Approximate values from a learned model for possibly hypothetical materials (not calculations)

- Pd2Al10LaCa(120) surface in P212121, no. 19: ML-DFT (r2SCAN) vacuum work function 3.94 eV
- IrMn3(20-25) surface in R-3m, no. 166: ML-DFT (r2SCAN) vacuum work function 4.21 eV
- HfPd2O5(10-11) surface in R-3m, no. 166: ML-DFT (r2SCAN) vacuum work function 6.03 eV
- TlZnSm(0001) surface in P63/mmc, no. 194: ML-DFT (r2SCAN) vacuum work function 2.38 eV